Estimates for ideal, clean interfaces

crystal	method	work of separation (WoS) [J m⁻²]
magnesium bromide (0001)/boron phosphide (111)B interface	estimated r²SCAN+rVV10	0.21